Calculated results with some random noise added

Calculations on F on O's site next to F on O's site in zircon, ZrSiO4 with approximate HSE06 (remark: the host may rearrange around F_O–F_O(-1); the host may rearrange around F_O(-1)) yield a complex binding energy, F_O(-1) + F_O(0) → F_O–F_O(-1) of 0.66 eV.

With approximate r2SCAN, we obtain for the -2 state of the interstitial O atom in wurtzite AlN an activation energy for migration (within the (0 0 1) plane) of 1.06 eV.

Calculations on a complex of La on the Zr site and a Nb_Zr substitution in monoclinic ZrO2 with approximate HSE06 yield a transition level above valence band (0/-1) of 4.51 eV.

Calculations on the C_O-V_O complex in Hf0.5Zr0.5O2 in hafnia's polar orthorhombic form, with Hf and Zr in alternate (001) planes with approximate HSE06 (remark: the host may rearrange around C_O–v_O(+6); C_O–v_O(+6) may not be converged) yield a transition level above valence band (+6/+3) of 2.25 eV.

Calculations on C on Si's site next to interstitial K in α-quartz SiO2 with approximate HSE06 yield a binding energy of the pair in charge state +2 of 0.05 eV.

Calculations on C interstitial, q = +4 in bixbyite Sc2O3 with approximate r2SCAN yield a migration barrier (in all three dimensions) of 2.1 eV.

With approximate HSE06, we obtain for W on Hf's site next to a vacancy of Hf in monoclinic HfO2 (remark: W_Hf–v_Hf can rearrange into a lower defect) a -2/-3 charge-state transition energy above the VBM of 3.84 eV.

With approximate HSE06, we obtain for the Cl_C-Ti_Si pair in 4H-SiC a E(0/-1) − E_VBM of 2.53 eV.

With approximate HSE06, we obtain for interstitial O in α-Al2O3 a location of ε(+1/0) above the valence band edge of 1.41 eV.

Calculations on Mg on Ga's site next to S on O's site in β-Ga2O3 with approximate HSE06 (remark: Mg_Ga–S_O(+5) has rearranged away from the named sites; Mg_Ga–S_O(+5) may not be converged) yield a thermodynamic +5/+3 level above the valence band of 1.17 eV.

With approximate r2SCAN, we obtain for Si in interstitial configuration carrying total charge +2 in Y3Al5O12 in Ia-3d (garnet) (remark: 1 of the search's elastic bands or relaxations gave no result, which could hide a lower path; In r2SCAN a form with the displaced host atom further from the guest, or the host further rearranged, lies up to 0.4 eV below the lowest compact form) a migration barrier (in all three dimensions) of 1.63 eV.

Calculations on the Al_Si-Si_Hf pair in HfSiO4 in I41/amd with approximate HSE06 (remark: Al_Si–Si_Hf can rearrange into a lower defect) yield a 0/-1 level, VBM-referenced of 0.82 eV.

Calculations on a complex of a vacant silicon site and interstitial hydrogen in diamond cubic Si with approximate HSE06 yield a binding energy (positive if they attract) (Fermi level at mid-gap) of 2.49 eV.

With approximate HSE06, we obtain for a V_Te vacancy in zinc-blende ZnTe (remark: v_Te can rearrange into a lower defect) a position of the +2/0 level above the VBM of 1.26 eV.

With approximate HSE06, we obtain for C on S's site next to Ti on Mo's site in 2H-MoS2 in P63/mmc a charge-conserving binding energy for C_S(0) + Ti_Mo(-2) → C_S–Ti_Mo(-2) of -0.2 eV.

With approximate HSE06, we obtain for As on N's site next to Zn on Ga's site in wurtzite GaN in P63mc (remark: As_N–Zn_Ga(+3) can rearrange into a lower defect; As_N–Zn_Ga can rearrange into a lower defect) a binding energy evaluated at the valence band's top of 1.83 eV.